# Approximate values from a learned model for possibly hypothetical materials (not first-principles results)

Calculations on OP2Sr4 (space group I4/mmm, No. 139) with ML-r2SCAN shifted to the HSE06 gap yield a birefringence Δn at long wavelengths of 0.079.

With ML-r2SCAN shifted to the HSE06 gap, we obtain for DyLi9N6Nd2 (space group P-3m1, No. 164) a birefringence Δn at long wavelengths of 0.106.

Calculations on Li2MnO8Ti3 (space group P31c, No. 159) with ML-r2SCAN+U shifted to the HSE06 gap yield a birefringence Δn at long wavelengths of 0.133.

Calculations on dipotassium hydrogen cyanurate (K2C3O3N3H) (space group Cmcm, No. 63) with ML-r2SCAN shifted to the HSE06 gap yield a birefringence Δn at long wavelengths of 0.29.

With ML-r2SCAN shifted to the HSE06 gap, we obtain for Ag3Sb3O6(PO4)2 (space group P21/c) a birefringence Δn at long wavelengths of 0.028.

Calculations on F6K2OV (space group Pc, No. 7) with ML-r2SCAN+U shifted to the HSE06 gap yield a birefringence Δn at long wavelengths of 0.099.

With ML-r2SCAN+rVV10 shifted to the HSE06 gap, we obtain for H13N5O6Sn11 (space group P-1, No. 2) a birefringence Δn at long wavelengths of 0.118.

Calculations on Al2Cl8LiRb (space group R-3, No. 148) with ML-r2SCAN+rVV10 shifted to the HSE06 gap yield a birefringence Δn at long wavelengths of 0.0041.

With ML-r2SCAN+rVV10 shifted to the HSE06 gap, we obtain for Ag2HfS3 (space group C2/m) a birefringence Δn at long wavelengths of 0.120.

Calculations on AlOBrCl (space group C2) with ML-r2SCAN+U+rVV10 shifted to the HSE06 gap yield a birefringence Δn at long wavelengths of 0.39.

Calculations on Be3PdTe4 (space group P4/mmm) with ML-r2SCAN+rVV10 shifted to the HSE06 gap yield a birefringence Δn at long wavelengths of 0.30.

Calculations on O3Rb2SW (space group C2/m, No. 12) with ML-r2SCAN shifted to the HSE06 gap yield a birefringence Δn at long wavelengths of 0.135.

With ML-r2SCAN+rVV10 shifted to the HSE06 gap, we obtain for gallium(I) iodide (GaI) (space group P4/nmm, No. 129) a birefringence Δn at long wavelengths of 0.234.

Calculations on AmCl6U (space group R-3, No. 148) with ML-r2SCAN+U shifted to the HSE06 gap yield a birefringence Δn at long wavelengths of 0.113.

With ML-r2SCAN+rVV10 shifted to the HSE06 gap, we obtain for TlLi2ICl2 (space group P21/m) a birefringence Δn at long wavelengths of 0.052.

With ML-r2SCAN shifted to the HSE06 gap, we obtain for Li2O4RbSb (space group I-42m, No. 121) a birefringence Δn at long wavelengths of 0.0090.